ML-PBEsol+U gives Ba2SrZr2O7 (I4/mmm) an electronic contribution to the dielectric constant of 4.45.